Surrogate-model predictions

Ta2Se(001) on an OsSb2(101) substrate / ML-predicted r2SCAN+rVV10 (remark: this method failed a lab check: work of separation) / work of separation W_sep: 0.79 J m⁻²
Sb2Te(0001) on a Tm(0001) substrate / ML-predicted r2SCAN+rVV10 / work of separation W_sep: 2.35 J m⁻²
BiSe2(100) on a PbClF(001) substrate / ML-predicted r2SCAN+rVV10 / work of separation W_sep: 0.24 J m⁻²
TiAl3(101) on a Cu2CdSiS4(010) substrate / ML-predicted r2SCAN+rVV10 (remark: this method failed a lab check: work of separation) / work of separation W_sep: 1.66 J m⁻²
VNi3(001) on a SnO2(101) substrate / ML-predicted r2SCAN+rVV10 (remark: this method failed a lab check: work of separation) / work of separation W_sep: 3.65 J m⁻²
P63/mmc Tl(10-11) on I4/mmm In(001) / ML-predicted r2SCAN+rVV10 / work of separation W_sep: 0.89 J m⁻²
Mo3Te4(01-12) on a Ti3AlN(110) substrate / ML-predicted r2SCAN+rVV10 / work of separation W_sep: 2.44 J m⁻²
Fm-3m HgF2(111) on F-43m BeTe(111)B / ML-predicted r2SCAN+rVV10 / work of separation W_sep: 1.84 J m⁻²
TiRe(100) on a Ti6O(0001) substrate / ML-predicted r2SCAN+rVV10 / work of separation W_sep: 5.92 J m⁻²
P-3m1 SrZn2P2(0001) on R-3m RbSmS2(0001) / ML-predicted r2SCAN+rVV10 / work of separation W_sep: 0.26 J m⁻²
TaN(10-10) [P-62m] on a FeAs2(010) substrate / ML-predicted r2SCAN+rVV10 (remark: this method failed a lab check: work of separation) / work of separation W_sep: 3.32 J m⁻²
Ho(10-10) on a ScCl3(0001) substrate / ML-predicted r2SCAN+rVV10 (remark: this method failed a lab check: work of separation) / work of separation W_sep: 0.6 J m⁻²
BaBiO3(10-1) on an InAs(110) substrate / ML-predicted r2SCAN+rVV10 / work of separation W_sep: 1.42 J m⁻²
hexagonal Co(10-10) on a NbSe3(001) substrate / ML-predicted r2SCAN+rVV10 / work of separation W_sep: 1.86 J m⁻²
HfN(100) on a NiSi3P4(100) substrate / ML-predicted r2SCAN+rVV10 (remark: this method failed a lab check: work of separation) / work of separation W_sep: 1.67 J m⁻²
BaI2(101) on a tetragonal HfO2(100) substrate / ML-predicted r2SCAN+rVV10 / work of separation W_sep: 0.74 J m⁻²